Estimates from a network trained on simulations for possibly hypothetical materials (not first-principles results):

We ran ML-r2SCAN meta-GGA on SrTe2O5 (space group P21/c) and found that its distance to the next conduction band is 0.0 eV.
When Mg7Ni8CrO16 (space group C2/m) is calculated with ML-r2SCAN+U, the lead of parallel spins over the best other order is -42 meV per magnetic atom.
When Na10Al6Ga4Bi10O35 (space group P3) is calculated with ML-HSE06 hybrid DFT, the estimated least direct gap is 3.7 eV.
We ran ML-r2SCAN with HSE06 band edges on YAu on Ge(110) (remark: this method failed a lab check) and found that its hole barrier is 0.2 eV.
We ran ML-r2SCAN meta-GGA on Cs2Rb2HfSiF12 (space group P312) and found that its distance to the next conduction band is 1.2 eV.
We ran ML-r2SCAN + spin-orbit coupling on Ge₇H₁₇Br₃NOTc (space group #2) and found that its conduction spin splitting coefficient α is 0.000 eV Å.
When Ca₂PdPt₃Al₄ (space group #115) is calculated with ML-r2SCAN meta-GGA, the interband ε2 (2 eV) is 12.
We ran ML-r2SCAN meta-GGA on Ca₃AgMg₃ (space group #12) and found that its absorption of a small sphere in water (400 to 700 nm) is 38 μm²/μm³.
We ran ML-r2SCAN meta-GGA on Zr2Ag3Zn (space group P63/mmc) and found that its interband ε2 (0.75 eV) is 59.
We ran ML-r2SCAN shifted to the HSE06 gap on NaBiO(SeO₄) (space group #15) and found that its direct absorption at 589 nm is 0 per μm.
We ran ML-r2SCAN meta-GGA on Li₆Pd₅As (space group #189) and found that its unscreened plasma energy of free electrons is 4.2 eV.
When Sr₄Ca₂Ta₃In₂GaO₁₈ (space group #119) is calculated with ML-DD-r2SCANH with spin-orbit coupling, the excess of the least direct gap over the band gap by DD-r2SCANH is 0.01 eV.
When BiIn(BO₃)₂ (space group #148) is calculated with ML-r2SCAN meta-GGA, the electronic polarisability is 14 Å³ per formula unit.
When LaMn4Al8 (space group I4/mmm) is calculated with ML-r2SCAN meta-GGA, the resistivity times mean free path along worst axis is 33 ×10⁻¹⁶ Ω m².
When Te₂H₁₈PtC₁₆O₁₁ (space group #6) is calculated with ML-r2SCAN+rVV10, the Debye temperature of the mean phonon frequency is 1981 K.
We ran ML-r2SCAN meta-GGA on Be₉Zn₄Te₄S₈ (space group #19) and found that its electron density of states mass is 0.8 m_e.
We ran ML-r2SCAN meta-GGA on NiCuGaAl (space group F-43m) and found that its Poisson ratio is 0.35.
When Cu₂CdO₄ (space group #131) is calculated with ML-r2SCAN+U+rVV10, the lead of parallel spins over the best other order is -4 meV per magnetic atom.
We ran ML-r2SCAN meta-GGA on Ra2CdTeO6 (space group Fm-3m) and found that its estimated least direct gap with spin-orbit coupling is 1.3 eV.
When Rb₂UCl₆ (space group #164) is calculated with ML-r2SCAN+U shifted to the HSE06 gap, the refractive index at 589 nm (across c) is 1.7.
We ran ML-r2SCAN meta-GGA on AuInSe2 (space group C2/m) and found that its vibrational free energy (1000 K) is -508 meV/atom.
We ran ML-r2SCAN meta-GGA on Be₃Rh₄Ge₁₆ (space group #139) and found that its interband ε2 (2 eV) is 25.
We ran ML-r2SCAN meta-GGA on Y₆TeP₃As₂ (space group #12) and found that its sunlight absorbed by an opaque piece is 65 %.
When Mn₉Nb₂GaSiMo₃ (space group #187) is calculated with ML-r2SCAN meta-GGA, the reflectance (dip in reflectance) is 53 %.